Properties predicted by machine learning (not calculations)

With ML-r2SCAN meta-GGA, we obtain for a dilute Ag solute in tin in I4_1/amd, No. 141 a solution enthalpy referenced to the pure solute element of 0.42 eV.
With ML-r2SCAN meta-GGA, we obtain for a dilute Te solute in bcc chromium metal a solution enthalpy referenced to the pure solute element of 2.24 eV.
Calculations on a dilute Cu solute in Nb in Im-3m with ML-r2SCAN meta-GGA yield a solution enthalpy referenced to the pure solute element of 0.46 eV.
With ML-r2SCAN meta-GGA, we obtain for a dilute Sn solute in barium metal in P6_3/mmc, No. 194 a solution enthalpy referenced to the pure solute element of -1.37 eV.
Calculations on a dilute Mo solute in Pd in Fm-3m with ML-r2SCAN meta-GGA yield a solution enthalpy referenced to the pure solute element of -0.71 eV.
Calculations on a dilute Ti solute in gold with ML-r2SCAN meta-GGA yield a solution enthalpy referenced to the pure solute element of -1.16 eV.
Calculations on a dilute Ba solute in rhodium metal with ML-r2SCAN meta-GGA yield a solution enthalpy referenced to the pure solute element of 4.06 eV.